Machine-learning estimates, not calculations

Task: estimate the ML-predicted hybrid DFT (HSE06) result for carbon replacing oxygen next to a germanium self-interstitial in rutile GeO2 (remark: shallow levels aren't counted).
Answer: (+2/0) charge transition level above the VBM 3.14 eV

Q: What does ML-predicted hybrid DFT (HSE06) give for a missing indium atom next to the lithium interstitial in zinc blende InP (remark: shallow levels aren't counted)?
A: The (+1/0) charge transition level above the VBM is 0.18 eV.